Formula, Space group, Functional, Maximum polar LO phonon wavenumber [1/cm]
CsKHf4P6O24, No. 15, ML-DFT (r2SCAN), 1262
α-barium pentafluoroaluminate, -, ML-r²SCAN+U and HSE06, 741
Al4SnSb2Se, I-42m, ML-r²SCAN and r²SCAN+rVV10, 358
C3H2F3N3S, No. 14, ML-r²SCAN+rVV10 and r²SCAN, 3351
CaIrF6, Fm-3m, ML-r²SCAN and HSE06, 659
Sm12Mg4AlIn3Se21S7, No. 173, ML-r²SCAN and HSE06, 388
Al2SbP, No. 115, ML-r²SCAN and r²SCAN+rVV10, 430
Ba3As2, Imma, ML-r²SCAN+rVV10 and r²SCAN, 170